About these data: all values are estimated by a machine-learned model of the named method and are neither calculated nor measured. Some random noise has been added.

System: Sc2O3 (110) (bixbyite structure) covered first with carbon impurities at 4.4e14 cm⁻² and then with Mo (110) (remark: this method failed a lab check: a work of adhesion's change between two substrates); functional: ML-r2SCAN+rVV10; relaxed separation work: 1.5 J/m2.
If you need the relaxed separation energy per unit area for a layer of Ta (110) on a substrate of HfO2 (001) (baddeleyite structure) with 7.6 oxygen atoms per square nanometre sandwiched between them (remark: this method failed a lab check: a work of adhesion's change between two substrates), ML-r2SCAN+rVV10 gives about 2.41 J/m2.
Next is Sb (0001) in contact with La2O3 (0001) (A-type sesquioxide structure) across an interface containing sulfur at a dose of 1.3e15 cm^-2 (remark: this method failed a lab check: a work of adhesion's change between two substrates), where ML-r2SCAN+rVV10 puts the film-substrate work of separation (including relaxation, with the impurity remaining on the surface where it is more stable) at 0.4 J/m2.
Checked the ML-r2SCAN+rVV10 work of separation after relaxation for Si-terminated V3Si (111) (A15 structure) coated with Ag (111), with fluorine impurities at 4.4e14 cm⁻² at the boundary (remark: this method has passed no lab check, and failed one on pairs that react) and got 0.9 J/m2.
For a system consisting of the Ba (110)/MgSiN2 (100) (β-NaFeO2 structure) boundary decorated with 1.0e15 atoms/cm² of oxygen (remark: not checked against measurements), the ML-r2SCAN meta-GGA work of separation after relaxation is 0.4 J/m2.
ML-r2SCAN+rVV10 | Rh (001)/IrO2 (100) (rutile structure) with oxygen at 13.0 atoms per nm² between film and substrate (remark: this method has passed no lab check, and failed one on pairs that react) | relaxed work of adhesion | 2.20 J/m2
What does ML-r2SCAN+rVV10 give for the relaxed work of separation (cost per unit area of detaching the film, with the impurity on the more favourable face) of In (101) on Al-terminated V2AlC (0001) (211 MAX structure) with chlorine at a coverage of 1.14 ML where the two meet (remark: this method has passed no lab check, and failed one on pairs that react)? about 1.1 J/m2.
ML-r2SCAN meta-GGA predicts the relaxed separation energy per unit area for HfO2 (100) (polar orthorhombic hafnia structure) covered first with 10.5 atoms of fluorine per square nanometre and then with In (101) (remark: not checked against measurements) to be about 2.10 J/m2.
Estimated relaxed separation work for a layer of CuAu (101) on a substrate of MoO2 (-101) (tugarinovite structure) with sulfur at an areal density of 9.2 nm^-2 sandwiched between them (remark: not checked against measurements) (ML-r2SCAN meta-GGA): 0.3 J/m2.
Here the work of adhesion (energy per area to part the interface into relaxed surfaces, leaving the impurity where the energy is lower) for the Zn (0001)/TaB (111) (CrB structure) junction incorporating a sheet density of 1.2e15 hydrogen atoms per cm² (remark: not checked against measurements) is given by ML-r2SCAN meta-GGA as about 0.6 J/m2.
Property: film-substrate work of separation (including relaxation, with the impurity remaining on the surface where it is more stable); system: Ag (111) on RuO2 (101) (rutile structure) with 7.2e14 boron atoms per square centimetre between them (remark: not checked against measurements); ML-r2SCAN meta-GGA value: 0.43 J/m2.
With the ML-r2SCAN meta-GGA functional, the relaxed work of separation for the Bi (0001)/Ta-terminated Ta2AlC (0001) (211 MAX structure) boundary decorated with 2.5 atoms of hydrogen per square nanometre (remark: not checked against measurements) works out to about 1.5 J/m2.
ML-r2SCAN+rVV10 interfacial work of separation for V-terminated V3Si (111) (A15 structure) covered first with 4.0 boron atoms per square nanometre and then with Zn (0001) (remark: this method has passed no lab check, and failed one on pairs that react): about 3.1 J/m2.
Going by ML-r2SCAN+rVV10, the relaxed separation work (lower of the values for leaving the impurity on the film or on the substrate) for Ti (0001) on NbO (110) (niobium monoxide structure) with 4.0 atoms/nm² of chlorine trapped beneath the film (remark: this method has passed no lab check, and failed one on pairs that react) should be 2.56 J/m2.
Going by ML-r2SCAN meta-GGA, the relaxed work of adhesion for an interface holding aluminum at an areal density of 7.3 nm^-2 between Sn (100) and NbC (001) (rock salt structure) (remark: not checked against measurements) should be 1.1 J/m2.
Our ML-r2SCAN+rVV10 estimate of the impurity-modified work of separation for Pt (001) deposited over 6.8e14 chlorine atoms per square centimetre on HfSiO4 (100) (zircon structure) (remark: this method failed a lab check: a work of adhesion's change between two substrates) is 0.28 J/m2.
For the relaxed work of separation of an interface holding boron impurities at 1.4e15 cm⁻² between Mo (110) and TaN-terminated Ta2N (10-11) (ε-Fe2N structure) (remark: not checked against measurements), ML-r2SCAN meta-GGA yields 3.50 J/m2.
